Estimated by a model fitted to DFT

Q: What does estimated r2SCAN+rVV10 give for ferroelectric orthorhombic ZrO2(100) with a PdGa(110) overlayer (remark: this method failed a lab check: work of separation)?
A: The work of separation is 1 J/m².

Task: estimate the estimated r2SCAN+rVV10 result for TiB2(10-12) with a Ti5Si4(101) overlayer.
Answer: work of separation 4.1 J/m²

Task: estimate the estimated r2SCAN+rVV10 result for LaMg2(111) with a HgIn(10-14) overlayer.
Answer: work of separation 2.3 J/m²

Task: estimate the estimated r2SCAN+rVV10 result for P63/mmc PtSn(10-11) on I-42d ZnGeAs2(110) (remark: this method failed a lab check: work of separation).
Answer: work of separation 1.7 J/m²

Q: What does estimated r2SCAN+rVV10 give for SrHg(110) with a ScPt3(110) overlayer?
A: The work of separation is 3.4 J/m².

Task: estimate the estimated r2SCAN+rVV10 result for Ti2InN(10-10) with a TiAlN2(001) [rock salt (100)] overlayer.
Answer: work of separation 2 J/m²

Q: What does estimated r2SCAN+rVV10 give for HfC(100) with a Hf2S(10-12) overlayer?
A: The work of separation is 3.2 J/m².

Task: estimate the estimated r2SCAN+rVV10 result for K(110) bonded to V-ended V3Si(001) (A15 structure) (remark: this method has passed no lab check, and failed one on pairs that react).
Answer: work of separation 0.9 J/m²

Task: estimate the estimated r2SCAN+rVV10 result for Pd4S(100) with a Mo2N(101) overlayer.
Answer: work of separation 4.6 J/m²

Task: estimate the estimated r2SCAN+rVV10 result for TiO2(101) [I41/amd] with a Cu2MgSiSe4(010) overlayer.
Answer: work of separation 0.3 J/m²

Q: What does estimated r2SCAN+rVV10 give for Nb3Pt(111) with a Ti5Si3(0001) overlayer?
A: The work of separation is 4.8 J/m².

Task: estimate the estimated r2SCAN+rVV10 result for MnO2(110) with an InGaSb2(100) [zincblende (110)] overlayer.
Answer: work of separation 1.5 J/m²

Task: estimate the estimated r2SCAN+rVV10 result for ZnO(10-10) with a Nb3Se4(10-10) overlayer (remark: this method failed a lab check: work of separation).
Answer: work of separation 1.2 J/m²

Task: estimate the estimated r2SCAN+rVV10 result for C2/c ZrMo2O8(20-1) on R-3m NaYS2(0001).
Answer: work of separation 0.5 J/m²

Q: What does estimated r2SCAN+rVV10 give for Pb(100) with a HfB2(11-20) overlayer?
A: The work of separation is 2 J/m².

Task: estimate the estimated r2SCAN+rVV10 result for ZrB2(0001) with a TaTe4(100) overlayer.
Answer: work of separation 2.5 J/m²

Q: What does estimated r2SCAN+rVV10 give for rhombohedral Ga2O3(01-12) with a Fe2B(001) overlayer (remark: this method failed a lab check: work of separation)?
A: The work of separation is 2.4 J/m².

Q: What does estimated r2SCAN+rVV10 give for GeAsSe(001) with a Ca3BiN(100) overlayer?
A: The work of separation is 0.9 J/m².

Q: What does estimated r2SCAN+rVV10 give for As2Se3(010) with a ScNi2(110) overlayer (remark: this method failed a lab check: work of separation)?
A: The work of separation is 2.5 J/m².

Q: What does estimated r2SCAN+rVV10 give for Ta5Si3(211) with a TiTe2(0001) overlayer?
A: The work of separation is 1.4 J/m².

Q: What does estimated r2SCAN+rVV10 give for In(101) with a Cu2SnTe3(010) overlayer?
A: The work of separation is 0.6 J/m².

Task: estimate the estimated r2SCAN+rVV10 result for Pt2Ge3(201) with a ZrTe2(0001) overlayer.
Answer: work of separation 0.6 J/m²

Task: estimate the estimated r2SCAN+rVV10 result for ThGe(100) with a CuSe2(010) overlayer.
Answer: work of separation 1.6 J/m²

Task: estimate the estimated r2SCAN+rVV10 result for Y6WO12(01-12) with a V3Si(110) overlayer (remark: this method failed a lab check: work of separation).
Answer: work of separation 2.6 J/m²

Q: What does estimated r2SCAN+rVV10 give for Bi2GeO5(110) with a TiGa3(001) overlayer (remark: this method failed a lab check: work of separation)?
A: The work of separation is 2 J/m².

Q: What does estimated r2SCAN+rVV10 give for TiSi2(021) [Cmcm] with a ZrRh3(110) overlayer?
A: The work of separation is 5.2 J/m².

Q: What does estimated r2SCAN+rVV10 give for V3Sn(110) with a CuAl(11-2) overlayer?
A: The work of separation is 4.4 J/m².

Task: estimate the estimated r2SCAN+rVV10 result for GaS(0001) with a Ni(111) overlayer (remark: this method failed a lab check: work of separation).
Answer: work of separation 1 J/m²

Q: What does estimated r2SCAN+rVV10 give for Ho(0001) with a MnPt(101) overlayer?
A: The work of separation is 3.4 J/m².

Task: estimate the estimated r2SCAN+rVV10 result for Y(0001) bonded to BaO-ended BaSnO3(001) (cubic perovskite structure) (remark: this method failed a lab check: a work of adhesion's change between two substrates).
Answer: work of separation 1.3 J/m²

Q: What does estimated r2SCAN+rVV10 give for TaSe3(10-1) with a Hf2S(10-10) overlayer?
A: The work of separation is 1.9 J/m².

Q: What does estimated r2SCAN+rVV10 give for Bi2Ru2O7(110) with a Cu6Sn5(100) overlayer?
A: The work of separation is 1.7 J/m².